Rough figures, taken from calculations and perturbed at random

Q: What does approximate HSE06 hybrid DFT give for an oxygen divacancy (V_O–V_O) in cubic Y₂O₃?
A: The binding energy (positive if they attract) (between neutral defects) is 0.04 eV.

Q: What does approximate HSE06 hybrid DFT give for the Si-Cu pair (Si_Zn–Cu_Zn) in ZnO?
A: The binding energy (positive if they attract) (between neutral defects) is 1.12 eV.